Estimated by a model fitted to DFT

compound, functional, remark, work of separation W_sep [J/m^2]
tetragonal dinickel boride (211) grown on α-W (100), estimated r2SCAN+rVV10, -, 5.69
monoclinic Nb6C5 (110) grown on CsCl-type HoRh (111), estimated r2SCAN+rVV10, -, 3.96
hexagonal ZrNi3 (0001) grown on cubic LaMg2 (100), estimated r2SCAN+rVV10, -, 2.66
tetragonal Zr3Te (110) grown on cubic iron (110), estimated r2SCAN+rVV10, -, 3.98
tetragonal tungsten monoboride (001) grown on rutile-type cobalt(II) fluoride (101), estimated r2SCAN+rVV10, this method failed a lab check: work of separation, 1.25
face-centered cubic lead (100) grown on β-BaCu4S3 (021), estimated r2SCAN+rVV10, this method failed a lab check: work of separation, 0.75
Fm-3m TaN(100) on P-3m1 SnS2(0001), estimated r2SCAN+rVV10, this method failed a lab check: work of separation, 1.61
cubic barium fluoride (111) grown on hexagonal zinc sulfide (10-10) [4H polytype], estimated r2SCAN+rVV10, -, 0.44
hexagonal molybdenum monocarbide (11-20) grown on orthorhombic Ru4Si3 (010), estimated r2SCAN+rVV10, -, 3.92
cubic sodium bromide (100) grown on α-Li2O (111), estimated r2SCAN+rVV10, -, 0.25
high-temperature hexagonal barium aluminate (0001) grown on chalcopyrite copper indium telluride (001), estimated r2SCAN+rVV10, -, 0.47
CsCl-type TiRe (110) grown on hexagonal Ti2InN (0001), estimated r2SCAN+rVV10, -, 5.21